Calculated results with some random noise added

At the approximate HSE06 level, an interstitial N atom as a nearest neighbour of a single As atom replacing N in wurtzite GaN (remark: As_N–N_i(-1) is lower with its parts further apart) shows a complex binding energy, As_N(0) + N_i(-1) → As_N–N_i(-1) of -0.18 eV. At the approximate HSE06 level, a Si_C substitution beside substitutional magnesium on the carbon sublattice in diamond (C) shows a transition level above valence band (0/-1) of 4.48 eV. At the approximate HSE06 level, the Mg_Ga-S_O pair in β-Ga2O3 (remark: Mg_Ga–S_O(+5) has rearranged away from the named sites; Mg_Ga–S_O(+5) may not be converged) shows a +5/+3 thermodynamic level below the CBM of 2.71 eV. At the approximate r2SCAN level, the +1 state of interstitial In atoms in 4H-SiC shows a migration barrier (within the (0 0 1) plane) of 3.87 eV. According to approximate HSE06, a complex of substitutional tungsten on the hafnium sublattice and an Y_Hf substitution in HfZrO4 (space group Pc) (an ordered alloy) has a location of ε(-1/-2) above the valence band edge of 4.43 eV. According to approximate HSE06, Al in place of one Ti atom paired with a H atom at an interstitial site in rutile TiO2 (space group P42/mnm) (remark: sensitive to the host's soft mode) has a depth of the +1/0 level below the CBM of 2.58 eV. At the approximate HSE06 level, an As_B substitution paired with a C_As substitution in zinc-blende BAs (remark: As_B–C_As(+1) can rearrange into a lower defect; As_B–C_As(0) can rearrange into a lower defect; As_B–C_As can rearrange into a lower defect) shows a +1/0 ionization level above the VBM of 1.29 eV. According to approximate HSE06, Ti on the Mg sublattice directly beside an empty Mg lattice site in rock-salt MgO has an energy of the +2/+1 transition above the valence band top of -0.34 eV. According to approximate r2SCAN, Al(W) diffusing via V(W) in bcc W has a migration barrier (in all three dimensions) of 2.23 eV. According to approximate HSE06, a single Mg atom replacing Zn immediately neighbouring the W-on-In substitution in crystalline InGaZnO4, with Ga and Zn ordered in rows has a E(+2/+1) − E_VBM of 2.5 eV. According to approximate HSE06, Ba on Hf's site next to Sr on Hf's site in monoclinic HfO2 (remark: the host may rearrange around Ba_Hf–Sr_Hf(0)) has a 0/-2 charge-state transition energy above the VBM of 2.04 eV. At the approximate HSE06 level, the nearest-neighbour pair of one N atom in place of a host O atom and a single Y vacancy in bixbyite Y2O3 (remark: N_O–v_Y(-4) may not be converged) shows a transition level above valence band (-3/-4) of 4.04 eV. At the approximate HSE06 level, a nearest-neighbor pair of a H interstitial and a vacant Be site in wurtzite BeO shows an energy of the -1/-3 transition above the valence band top of 8.01 eV. At the approximate HSE06 level, Hf substituting for Al next to a Zr atom occupying an Al site in α-Al2O3 shows a -1/-2 thermodynamic level (from VBM) of 8.19 eV. According to approximate HSE06, Li substituting for Al with the H_i defect as its nearest neighbour in wurtzite AlN (space group P63mc) has a ε(0/-1) measured down from the conduction band edge of 4.43 eV. At the approximate HSE06 level, carbon on the sulfur site paired with a vacant molybdenum site in 2H-MoS2 (space group P63/mmc) (remark: C_S–v_Mo(-2) can rearrange into a lower defect; C_S–v_Mo can rearrange into a lower defect) shows a binding energy associated with C_S(-1) + v_Mo(-1) → C_S–v_Mo(-2) of 1.08 eV.